Estimated by a model fitted to DFT

At the ML-estimated HSE06 level, a lanthanum–niobium defect pair (LaHf–NbHf) in ferroelectric orthorhombic HfO2 (remark: shallow levels aren't counted) shows a transition level above valence band (-4/-5) of 5.95 eV.